Estimated by a model fitted to DFT

Crystal; Functional; Remark; Work of separation [J/m²]
film of tetragonal Ta2B (001) on tetragonal NbP (101); ML-r²SCAN+rVV10; -; 4.36
film of hexagonal Ru (10-11) on paraelectric BaAl2O4 (0001); ML-r²SCAN+rVV10; this method failed a lab check: work of separation; 1.62
film of trigonal V6C5 (0001) on kagome CoSn (0001); ML-r²SCAN+rVV10; -; 5.26
I4/mmm Na2HgO2(001) on Pnma Ba3GeO(010); ML-r²SCAN+rVV10; -; 0.66
film of trigonal TiSe2 (0001) on rock-salt MgO (100); ML-r²SCAN+rVV10; this method failed a lab check: work of separation; 0.5
film of CsCl-type LiTl (100) on 4H-CdBr2 (0001) [4H polytype]; ML-r²SCAN+rVV10; this method failed a lab check: work of separation; 0.6
Fd-3m LaNi2(110) on Fd-3m MgCu2(110); ML-r²SCAN+rVV10; -; 3.1
film of rhombohedral NiCl2 (0001) on monoclinic MgV2O6 (001); ML-r²SCAN+rVV10; -; 0.21
P63/mmc Mg(0001) on Cmce CoGe2(201); ML-r²SCAN+rVV10; -; 1.86
film of fcc Cu (100) on tetragonal RbAlF4 (100); ML-r²SCAN+rVV10; this method failed a lab check: work of separation; 0.36
film of tetragonal ZrS (001) on cubic CdS (100); ML-r²SCAN+rVV10; this method failed a lab check: work of separation; 0.6
P42/mnm MoO2(100) on Immm Li2PdO2(001); ML-r²SCAN+rVV10; this method failed a lab check: work of separation; 0.58
F-43m BeTe(110) on I4mm Pb2ZrTiO6(100) [perovskite (110)]; ML-r²SCAN+rVV10; -; 1.61
film of cubic CoAl (100) on tetragonal PrOCl (001); ML-r²SCAN+rVV10; this method failed a lab check: work of separation; 1.22
film of pyrite-type PdAs2 (100) on tetragonal Ba2ZrO4 (001); ML-r²SCAN+rVV10; this method failed a lab check: work of separation; 0.8
film of cubic HfN (100) on L12 CuAu3 (110); ML-r²SCAN+rVV10; -; 2.48
film of cubic Ca (100) on bcc Cs (110); ML-r²SCAN+rVV10; -; 0.34
Fd-3m LiZn(111) on P63/mmc MoSe2(0001); ML-r²SCAN+rVV10; this method failed a lab check: work of separation; 0.69
film of cubic YSb (100) on orthorhombic ScAlN2 (010) [wurtzite (10-10)]; ML-r²SCAN+rVV10; this method failed a lab check: work of separation; 1.17
Cmcm HfGe2(010) on Pnma LaGaO3(001); ML-r²SCAN+rVV10; this method failed a lab check: work of separation; 2.14
Mg (0001)/Ta-ended Ta2AlC (0001) (211 MAX type) interface; ML-r²SCAN+rVV10; this method has passed no lab check, and failed one on pairs that react; 3.15
film of bcc W (110) on C15 YRh2 (110); ML-r²SCAN+rVV10; -; 4.7
P21/c As2Se3(010) on Pm-3m CsAu(110); ML-r²SCAN+rVV10; -; 0.52
film of hexagonal Ti2GaC (0001) on rhombohedral Y6WO12 (10-11); ML-r²SCAN+rVV10; this method failed a lab check: work of separation; 2.39